At the ML-r²SCAN level, MnAsSe (space group P21/c) shows an estimated band gap of 0.00 eV.
At the ML-r2SCAN+U+rVV10 level, CaLaCrWO6 (space group Pc) shows an estimated band gap of 1.25 eV.
At the ML-r2SCAN+rVV10 level, InNi3Sb2Se3S5 (space group P4/nmm) shows an estimated band gap of 0.00 eV.
According to ML-r2SCAN+rVV10, Cd₄₉Tl₇Gd₈ (space group R3̄m) has an estimated band gap of 0.00 eV.